Surrogate-model predictions

When the tetragonal MoSi2 (001)/tetragonal MgF2 (100) interface is calculated with surrogate r2SCAN+rVV10 (remark: this method failed a lab check: work of separation), the W_sep is 0.47 J/m2.
We ran surrogate r2SCAN+rVV10 on the zircon-type TbAsO4 (100)/orthorhombic K2S3 (110) interface and found that its W_sep is 0.59 J/m2.
When the rhombohedral Ti8C5 (0001)/Td-WTe2 (001) interface is calculated with surrogate r2SCAN+rVV10, the W_sep is 2.15 J/m2.
We ran surrogate r2SCAN+rVV10 on the trigonal Sb2Te (0001)/orthorhombic Nb2B3 (010) interface and found that its W_sep is 2.03 J/m2.
When the rutile RuO2 (110)/monoclinic Pt5Se4 (001) interface is calculated with surrogate r2SCAN+rVV10, the W_sep is 0.91 J/m2.
When the tetragonal TiSb2 (112)/hexagonal ZnO (0001)B interface is calculated with surrogate r2SCAN+rVV10 (remark: this method failed a lab check: work of separation), the W_sep is 1.62 J/m2.
We ran surrogate r2SCAN+rVV10 on the L12 CuAu3 (111)/tetragonal LaCuOS (001) interface (remark: this method failed a lab check: work of separation) and found that its W_sep is 1.5 J/m2.
We ran surrogate r2SCAN+rVV10 on the pyrochlore Bi2Ru2O7 (100)/body-centered tetragonal In (110) interface and found that its W_sep is 1.83 J/m2.
We ran surrogate r2SCAN+rVV10 on the SiC (100) [F-43m]/orthorhombic P (010) interface and found that its W_sep is 2.47 J/m2.
We ran surrogate r2SCAN+rVV10 on the cubic AuZn (110)/tetragonal CdSnAs2 (101) interface (remark: this method failed a lab check: work of separation) and found that its W_sep is 1.18 J/m2.
We ran surrogate r2SCAN+rVV10 on the hexagonal HfB2 (10-11)/hexagonal MoSe2 (0001) interface (remark: this method failed a lab check: work of separation) and found that its W_sep is 0.79 J/m2.
When the B2 YAg (111)/hexagonal Hf5Si3 (0001) interface is calculated with surrogate r2SCAN+rVV10, the W_sep is 2.76 J/m2.
We ran surrogate r2SCAN+rVV10 on Im-3m V(110) on P63/mmc AuSn(0001) and found that its W_sep is 3.3 J/m2.
When the MoSi2-type TaNi2 (110)/cubic Li3Sb (111) interface is calculated with surrogate r2SCAN+rVV10 (remark: this method failed a lab check: work of separation), the W_sep is 1.72 J/m2.
When the cubic MgPd (110)/cementite-type Cr3C (011) interface is calculated with surrogate r2SCAN+rVV10, the W_sep is 3.54 J/m2.
When Fm-3m CoSi2(110) on Fm-3m PaN(100) is calculated with surrogate r2SCAN+rVV10, the W_sep is 2.79 J/m2.
We ran surrogate r2SCAN+rVV10 on the orthorhombic Co2Si (001)/hexagonal SrAg5 (10-10) interface and found that its W_sep is 2.14 J/m2.
We ran surrogate r2SCAN+rVV10 on P6422 TaSi2(0001) on P63/mmc LaSeF(0001) (remark: this method failed a lab check: work of separation) and found that its W_sep is 1.32 J/m2.
We ran surrogate r2SCAN+rVV10 on the orthorhombic Cu3Sn (001)/tetragonal AgGaSe2 (110) interface (remark: this method failed a lab check: work of separation) and found that its W_sep is 0.94 J/m2.
When the cubic Ti2C (111)/orthorhombic CuTe (001) interface is calculated with surrogate r2SCAN+rVV10, the W_sep is 2.7 J/m2.
We ran surrogate r2SCAN+rVV10 on the cubic SrS (100)/rhombohedral Sb2Te2Se (0001) interface and found that its W_sep is 0.33 J/m2.
When the hexagonal NbAu2 (10-11)/hexagonal Mg (0001) interface is calculated with surrogate r2SCAN+rVV10, the W_sep is 2.63 J/m2.
When the cubic CdTe (100)/cubic BP (110) interface is calculated with surrogate r2SCAN+rVV10, the W_sep is 0.38 J/m2.
We ran surrogate r2SCAN+rVV10 on R-3m PdCoO2(0001) on R-3m B(10-11) (remark: this method failed a lab check: work of separation) and found that its W_sep is 5.14 J/m2.